# Values estimated by a neural network for possibly hypothetical materials (not calculations)

When the (112) surface of tetragonal AsIr3 in #139 is calculated with ML-RPBE, the RPBE-calculated adsorption energy E_ads for OH is 0.47 eV.
We ran ML-r2SCAN+rVV10 on Pmmn CuTe(001) on P-3m1 BaMg2Bi2(0001) (remark: this method failed a lab check) and found that its interface separation energy is 0.41 J/m^2.
We ran ML-r2SCAN+rVV10 on amorphous Zr97Ca3 oxide (remark: a learned potential made the glass) and found that its density ρ is 5.44 g/cm3.
We ran ML-r2SCAN on Zr3Zn2N in P4mm and found that its bulk modulus K is 132 GPa.
When triclinic Cs4LaCo4H12Au3 in #2 is calculated with ML-r2SCAN, the ε(0) is 11.2.
We ran ML-r2SCAN with HSE06 band edges on Mg on Ga's site in Cu2InGaS4 in I-4 (in the growth that favours it most) (remark: further charges may be stable) and found that its defect formation energy E^f for a mid-gap Fermi level is 0.16 eV.
When rhombohedral Ge2YPuO6 in #167 (temp. 300 K) is calculated with ML-r2SCAN, the lattice thermal conductivity without isotope scattering is 4.0 W/m-K.
We ran ML-r2SCAN on orthorhombic SmGeBiSb in #63 and found that its E_form is -0.58 eV per atom.
We ran ML-r2SCAN on amorphous S58La32Mg10 oxide (remark: a learned potential made the glass) and found that its estimated energy gap including band tails is 4.21 eV.
When La2O3-SiO2-Al2O3 glass (23 mol% SiO2 and 6.2 mol% Al2O3, balance La2O3) is calculated with ML-r2SCAN (remark: a learned potential made the glass), the static dielectric constant is 22.6.
We ran ML-r2SCAN on Si0.69Y0.23Al0.08O1.3N0.37 glass (remark: a learned potential made the glass) and found that its formation energy is -2.67 eV per atom.
We ran ML-r2SCAN+rVV10 on tetragonal Ag4PbCd2SnS8 in #81 and found that its bulk modulus K is 58 GPa.
We ran ML-r2SCAN with HSE06 band edges on a chlorine-on-oxygen substitution (Cl(O)) in orthorhombic MgSeO4 in #63 (remark: further charges may be stable) and found that its (+1/0) donor level above the valence band is 2.77 eV.
When tetragonal Cs2BaSiTe4 in #121 is calculated with ML-r2SCAN+rVV10, the effective mass of electrons is 0.53 m_e.
When the (10-10) surface of ScNbFeAl3 in P63mc is calculated with ML-r2SCAN, the electron work function is 3.79 eV.
We ran ML-r2SCAN on triclinic Ba3La8Ga2W3O27 in #2 and found that its effective mass of electrons is 5.8 m_e.